* a-Si0.95Zr0.05O1.021N0.653: ML-r²SCAN+rVV10 (remark: a learned potential made the glass) E-modulus 136 GPa
* a-Ge40As37Te23: ML-r²SCAN+rVV10 (remark: a learned potential made the glass) E-modulus 36.9 GPa